Estimates, from a fitted model

# ML-estimated volume per atom V₀ [Å³]; ML-estimated Debye temperature [kelvin]; ML-estimated bulk modulus B [gigapascals]; ML-estimated highest phonon frequency ω_max [cm⁻¹]
Cu<sub>4</sub>AgAuS<sub>6</sub> 17.9 240 70 374
Ba4Fe3HN6 (Im-3m) 17.5 276 68 1305
TbNiO<sub>3</sub> 10.6 459 180 588
Sr2YbFeCo0.2Cu1.8O7 12.6 408 120 639
CH<sub>3</sub>Pb 13.2 176 16 2952
Lu3Si2IS8 24 239 43 586
Ce<sub>3</sub>K<sub>2</sub>Nb<sub>2</sub>O<sub>10</sub> 15.2 376 90 725
MnCdSbF 20 211 49 245
CoCrC<sub>8</sub>NO<sub>8</sub> 16.3 344 36 2099
Ga<sub>2</sub>RhN<sub>4</sub>F<sub>7</sub>O<sub>4</sub> 14.2 251 21 1414
CsLaMo<sub>2</sub>Se<sub>8</sub> 30 149 21 351
Ba<sub>2</sub>Ni<sub>7</sub>Cl<sub>18</sub> 22 216 27 352
monoclinic AsH<sub>10</sub>Se<sub>2</sub>Br<sub>4</sub>NO<sub>2</sub> (P2<sub>1</sub>/c) 15.6 176 12 2534
CaSi0.1Ge0.9O3 11.8 580 140 898
triclinic Zn<sub>2</sub>PO<sub>5</sub> (P-1) 12.1 395 76 1234
ScC9N (R-3m) 10.1 773 130 1835